Machine-learning estimates, not calculations

compound	functional	remark	work of separation [J/m²]
Pm-3m HfRu(100) on Pmmn Cu3Sn(100)	estimated r2SCAN+rVV10	-	3.38
Pm-3m VTc(111) on Im-3m Li(110)	estimated r2SCAN+rVV10	-	2.43
Zr<sub>2</sub>Se(100) deposited on RbSmO<sub>2</sub>(10-14)	estimated r2SCAN+rVV10	this method failed a lab check: work of separation	0.84
Ta<sub>2</sub>Se<sub>3</sub>(10-1) deposited on AlF<sub>3</sub>(01-12)	estimated r2SCAN+rVV10	this method failed a lab check: work of separation	0.27
NbPd<sub>3</sub>(112) deposited on ScSi(001)	estimated r2SCAN+rVV10	-	3.09
VB<sub>2</sub>(10-11) deposited on TaO<sub>2</sub>(100)	estimated r2SCAN+rVV10	-	1.38
Zr<sub>5</sub>Si<sub>3</sub>(0001) deposited on Ba<sub>2</sub>PCl(0001)	estimated r2SCAN+rVV10	this method failed a lab check: work of separation	1.01
PbClF(001) deposited on PtP<sub>2</sub>(100)	estimated r2SCAN+rVV10	-	0.71
Ga(010) on Si3N4(10−10) (α-silicon nitride structure)	estimated r2SCAN+rVV10	this method failed its lab check	2.11
Zr(0001) deposited on YNi<sub>2</sub>(111)	estimated r2SCAN+rVV10	-	3.29
GaBO<sub>3</sub>(10-14) deposited on BAsO<sub>4</sub>(100)	estimated r2SCAN+rVV10	-	0.5
Sb(0001) deposited on Dy<sub>2</sub>O<sub>2</sub>Te(101)	estimated r2SCAN+rVV10	this method failed a lab check: work of separation	0.26
Yb(111) deposited on TiRu(100)	estimated r2SCAN+rVV10	-	3.02
ZrW<sub>2</sub>(111) deposited on Ca<sub>3</sub>PN(110)	estimated r2SCAN+rVV10	this method failed a lab check: work of separation	2.18
SrSb<sub>2</sub>O<sub>6</sub>(10-11) deposited on Si<sub>2</sub>N<sub>2</sub>O(110)	estimated r2SCAN+rVV10	-	1.8
Pm-3m Cu3Au(100) on Pnma PbCl2(001)	estimated r2SCAN+rVV10	this method failed a lab check: work of separation	0.82